Values estimated by a neural network for materials that may not exist (not simulated directly).

Within ML-DFT-HSE06, amorphous Si72Y28 oxide (remark: a learned potential made the glass) is found to have an estimated gap with tail states of 5.86 eV. Within ML-DFT-HSE06, Si-Al-Ti-O-N glass (cation ratio Si:Al:Ti = 74:22:4, N/(N+O) = 0.14) (remark: a learned potential made the glass) is found to have an estimated gap with tail states of 3.94 eV. Within ML-DFT-HSE06, amorphous Si64Al23Sr13 oxide (remark: a learned potential made the glass) is found to have an estimated gap with tail states of 5.63 eV. Within ML-DFT-HSE06, amorphous Ge21Si16Se63 (remark: a learned potential made the glass) is found to have an estimated E_g excluding tail states of 2.43 eV.